Estimates for ideal, clean interfaces

* I4/mmm Ca4P2O(110) on Pmn21 AgCu2PS4(010): estimated r2SCAN+rVV10 separation work 0.62 J m-2
* Fm-3m Co2FeAl(100) on Pm-3m FeNi3(100): estimated r2SCAN+rVV10 separation work 4.43 J m-2
* NbGa₃ (101) [I4/mmm]/ScGe₂ (010) [Cmcm] stack: estimated r2SCAN+rVV10 separation work 2.5 J m-2
* Fm-3m Ag(110) on P3121 BeF2(10-10): estimated r2SCAN+rVV10 (remark: this method failed a lab check: work of separation) separation work 0.46 J m-2
* R-3m RbLuO2(10-14) on P63/mmc WSe2(0001): estimated r2SCAN+rVV10 separation work 0.44 J m-2
* WSi₂ (110) [I4/mmm]/NaMgF₃ (010) [Pnma] stack: estimated r2SCAN+rVV10 (remark: this method failed a lab check: work of separation) separation work 0.67 J m-2
* Pb (001) coating on MgCO₃ (101̄4): estimated r2SCAN+rVV10 (remark: this method failed a lab check: a work of adhesion's change between two substrates) ideal work of separation (W_sep) 0.32 J m-2
* Pm-3m YZn(100) on Fd-3m ScNi2(100): estimated r2SCAN+rVV10 separation work 3.84 J m-2
* SrPd₅ (101̄0) [P6/mmm]/ScSe (100) [Fm3̄m] stack: estimated r2SCAN+rVV10 separation work 2.77 J m-2
* Hf₃Si₂ (111) [P4/mbm]/SrTiO₃ (100) [Pm3̄m] stack: estimated r2SCAN+rVV10 (remark: this method failed a lab check: work of separation) separation work 2.28 J m-2
* SiTe₂ (0001) [P3̄m1]/Cu₃PSe₄ (010) [Pmn2₁] stack: estimated r2SCAN+rVV10 (remark: this method failed a lab check: work of separation) separation work 0.28 J m-2
* Ba (110) coating on Y₂SiO₅ (001): estimated r2SCAN+rVV10 (remark: this method failed a lab check: a work of adhesion's change between two substrates) ideal work of separation (W_sep) 1.03 J m-2